PtNiTaSc (P4mm) by ML-r2SCAN → absorptive part of the interband relative permittivity at 1.25 eV 26.4
CrZn5Mg2Si3SN10 (P-1) by ML-r2SCAN+rVV10 and r2SCAN → polaronic binding energy of a hole 119 meV
GeF2 (P212121) by ML-r2SCAN+rVV10 and r2SCAN → hole Fröhlich coupling constant 7.3
Mo31V (Fm-3m) by ML-r2SCAN → DOS(E_F) 0.523 per eV per atom
MgV2Se3 (P63/mcm) by ML-r2SCAN+rVV10 → highest zone-center longitudinal optical phonon frequency 303 cm^-1
non-crystalline Ti–Si–O (18.7 at.% Ti, 14.7 at.% Si and 66.7 at.% O) by ML-r2SCAN with HSE06's shift (remark: a learned potential made the glass; this method failed a lab check) → real part of the refractive index at 633 nm 1.907
sodium orthoantimonate (C2/c), temp. 300 K by ML-r2SCAN → median heat-carrier MFP 19.0 nm
Ru2InSc4Zr6 (Cmmm) by ML-r2SCAN → absorptive part of the interband relative permittivity at 2 eV 21.4
Co2AlSi2(0001) (P-3m1)/B6P(10-11) (R-3m) by ML-r2SCAN+rVV10 → shortest nearest-neighbor distance across the interface 2.02 Å
Sc36Tl7Te22 (Fm-3m), neutral tellurium vacancy (VTe), Te-rich regime by ML-r2SCAN+rVV10 → change in total magnetization 0.02 μB
TlRb2Cl3 (Immm) by ML-r2SCAN+rVV10 → effective mass of electrons along the crystallographic c axis 2.06 mₑ
RhTaNb (Imma) by ML-r2SCAN → avg. Im ε_inter for λ from 800 to 2500 nm 55.5